Estimates for ideal, clean interfaces

We ran ML-predicted r2SCAN+rVV10 on Cu2O(111) covered by Cd(0001) (remark: this method failed a lab check: a work of adhesion's change between two substrates) and found that its ideal work of separation (W_sep) is 1.23 J m⁻². We ran ML-predicted r2SCAN+rVV10 on a TaB2(0001) (P6/mmm)/YPt2(100) (Fd-3m) junction and found that its separation work is 4.34 J m⁻². We ran ML-predicted r2SCAN+rVV10 on a HfGe2(001) (Cmcm)/WP2(021) (Cmc21) junction and found that its separation work is 1.71 J m⁻². When a Pt2Si3(0001) (P63/mmc)/CuAu(001) (P4/mmm) junction is calculated with ML-predicted r2SCAN+rVV10, the separation work is 3.18 J m⁻². We ran ML-predicted r2SCAN+rVV10 on P42/mnm CrO2(101) on P63/mmc Os(0001) and found that its separation work is 2.64 J m⁻². We ran ML-predicted r2SCAN+rVV10 on Im-3m Fe(110) on Pnnm RuSb2(010) (remark: this method failed a lab check: work of separation) and found that its separation work is 2.46 J m⁻². When Pm-3m TbZn(111) on R3m MoS2(0001) is calculated with ML-predicted r2SCAN+rVV10 (remark: this method failed a lab check: work of separation), the separation work is 2.13 J m⁻². We ran ML-predicted r2SCAN+rVV10 on a BaAg2(011) (Imma)/ZrSiS(001) (P4/nmm) junction and found that its separation work is 0.92 J m⁻². When Pnma NaMgF3(001) on P-4m2 Si3Ge(112) [diamond structure (110)] is calculated with ML-predicted r2SCAN+rVV10, the separation work is 0.96 J m⁻². When a CrSb(10-10) (P63/mmc)/UO3(100) (Pm-3m) junction is calculated with ML-predicted r2SCAN+rVV10 (remark: this method failed a lab check: work of separation), the separation work is 1.18 J m⁻². We ran ML-predicted r2SCAN+rVV10 on Fm-3m Ca(111) on Cmcm BaCu4S3(010) (remark: this method failed a lab check: work of separation) and found that its separation work is 1.82 J m⁻². We ran ML-predicted r2SCAN+rVV10 on a GeS(100) (Pnma)/NbBO4(110) (I41/amd) junction and found that its separation work is 0.26 J m⁻². When a Ti3InN(100) (Pm-3m)/TaC(100) (Fm-3m) junction is calculated with ML-predicted r2SCAN+rVV10, the separation work is 3.04 J m⁻². We ran ML-predicted r2SCAN+rVV10 on a MgPd(110) (Pm-3m)/Hf2S(0001) (P63/mmc) junction and found that its separation work is 3.15 J m⁻². We ran ML-predicted r2SCAN+rVV10 on a LiRhO2(10-14) (R-3m)/MgF2(100) (P42/mnm) junction and found that its separation work is 0.92 J m⁻². When an AlP(110) (F-43m)/ZnSe(100) (F-43m) junction is calculated with ML-predicted r2SCAN+rVV10, the separation work is 1.06 J m⁻².